Values estimated by a neural network for real and hypothetical materials (not calculations).

[ML-r²SCAN with HSE06 band edges] GaN (0001)/Mg interface (remark: this method failed a lab check): barrier height ΦBn = 0.8 eV
[ML-r²SCAN with HSE06 band edges] O-terminated diamond (001)/LaSn3 interface (remark: this method failed a lab check): barrier height ΦBn = 4.0 eV
[ML-r²SCAN with HSE06 band edges] Si (110)/ScZn interface, with interfacial Te (remark: this method failed a lab check): barrier height ΦBn = 0.2 eV
[ML-r²SCAN with HSE06 band edges] GaN (000-1)/RhGe interface (remark: this method failed a lab check): barrier height ΦBn = 1.1 eV
[ML-r²SCAN with HSE06 band edges] β-Ga2O3 (001)/MoNi3 interface (remark: this method failed a lab check): barrier height ΦBn = 0.7 eV
[ML-r²SCAN with HSE06 band edges] GaN (000-1)/ZrRuSi interface (remark: this method failed a lab check): barrier height ΦBn = 1.1 eV
[ML-r²SCAN with HSE06 band edges] AlP (001)/ScPt interface (remark: this method failed a lab check): barrier height ΦBn = 0.4 eV
[ML-r²SCAN with HSE06 band edges] diamond (110)/Pt3Si interface (remark: this method failed a lab check): barrier height ΦBn = 4.3 eV
[ML-r²SCAN with HSE06 band edges] In on SiGe(001) (remark: this method failed a lab check): barrier height ΦBn = 0.8 eV
[ML-r²SCAN with HSE06 band edges] InP (001)/MoNi3 interface (remark: this method failed a lab check): barrier height ΦBn = 0.4 eV
[ML-r²SCAN with HSE06 band edges] β-Ga2O3 (-201)/HfGe interface (remark: this method failed a lab check): barrier height ΦBn = -0.2 eV
[ML-r²SCAN with HSE06 band edges] H-terminated diamond (111)/PtSi interface (remark: this method failed a lab check): barrier height ΦBn = 4.8 eV